Machine-learning estimates, not calculations

With ML-r²SCAN+rVV10, we obtain for Fm-3m ScAs(100) on Pbam Ru5Si3(100) a separation work of 2.68 J m-2. With ML-r²SCAN+rVV10, we obtain for Fd-3m LiGa (111) with a P63/mmc Co (0001) overlayer a separation work of 2.48 J m-2. With ML-r²SCAN+rVV10, we obtain for R-3c TeO3 (01-12) with a Fm-3m DyH2 (110) overlayer (remark: this method failed a lab check: work of separation) a separation work of 5.14 J m-2. Calculations on Pm-3m TbMg (110) with a P63/mmc Ru (0001) overlayer with ML-r²SCAN+rVV10 yield a separation work of 3.61 J m-2. Calculations on R-3m Ti5Al2C3(0001) on P-3m1 CaZn2As2(10-11) with ML-r²SCAN+rVV10 (remark: this method failed a lab check: work of separation) yield a separation work of 2.26 J m-2. With ML-r²SCAN+rVV10, we obtain for Fm-3m GeTe (110) with a Fm-3m Pd (110) overlayer (remark: this method failed a lab check: work of separation) a separation work of 2.99 J m-2. Calculations on C2/m As2Te3 (201) with an Im-3m V (110) overlayer with ML-r²SCAN+rVV10 (remark: this method failed a lab check: work of separation) yield a separation work of 3.12 J m-2. Calculations on Pm-3m HfRu(100) on P63/mmc Ti(0001) with ML-r²SCAN+rVV10 yield a separation work of 5.4 J m-2. With ML-r²SCAN+rVV10, we obtain for Cmcm Nb2B3 (010) with a P63/mmc Pm (0001) overlayer a separation work of 3.1 J m-2. Calculations on Pm-3m NbIr3 (111) with a P42/mnm Ti2N (210) overlayer with ML-r²SCAN+rVV10 yield a separation work of 4.6 J m-2. With ML-r²SCAN+rVV10, we obtain for Cmcm Zr3AlN (001) with a Pm-3m SmRh (111) overlayer a separation work of 3.35 J m-2. Calculations on Pbcn AlTaO4(010) on Fm-3m NaF(100) with ML-r²SCAN+rVV10 yield a separation work of 1.02 J m-2. Calculations on Zr-ended 211 MAX-structured Zr2SnC (0001) with a Zn (0001) overlayer with ML-r²SCAN+rVV10 (remark: this method has passed no lab check, and failed one on pairs that react) yield an ideal work of separation (W_sep) of 3.04 J m-2. Calculations on R-3m Al4C3 (0001) with a Pm-3m CoAl (110) overlayer with ML-r²SCAN+rVV10 (remark: this method failed a lab check: work of separation) yield a separation work of 1.56 J m-2. Calculations on C2/c Y2GeO5 (10-1) with a Fm-3m SrTe (100) overlayer with ML-r²SCAN+rVV10 yield a separation work of 1.07 J m-2. With ML-r²SCAN+rVV10, we obtain for Fd-3m NdPt2 (100) with an I41md TaAs (001) overlayer a separation work of 3.7 J m-2. With ML-r²SCAN+rVV10, we obtain for P-3m1 SrMg2As2 (0001) with a P-3m1 Ni2In3 (10-10) overlayer (remark: this method failed a lab check: work of separation) a separation work of 1.32 J m-2. With ML-r²SCAN+rVV10, we obtain for P-3m1 Ba3MgNb2O9(0001) on Pm-3m TlBr(110) a separation work of 0.93 J m-2. With ML-r²SCAN+rVV10, we obtain for Im-3m W (100) with a C2/m Ni3Sn4 (20-1) overlayer a separation work of 3.95 J m-2. With ML-r²SCAN+rVV10, we obtain for wolframite-structured InTaO4 (010) with a W (110) overlayer (remark: this method failed a lab check: a work of adhesion's change between two substrates) an ideal work of separation (W_sep) of 2.28 J m-2. With ML-r²SCAN+rVV10, we obtain for P6/mmm BaAg5 (10-10) with a Pbcn FeAl3Si2 (001) overlayer a separation work of 2.37 J m-2. With ML-r²SCAN+rVV10, we obtain for P4/mbm KAlF4 (102) with a Pnna BiNbO4 (010) overlayer a separation work of 0.49 J m-2. Calculations on I4/mmm In(110) on R-3c LaAlO3(01-12) with ML-r²SCAN+rVV10 (remark: this method failed a lab check: work of separation) yield a separation work of 1.2 J m-2. With ML-r²SCAN+rVV10, we obtain for Pm-3m ScAl3 (111) with a Fm-3m ScSb (100) overlayer a separation work of 1.49 J m-2.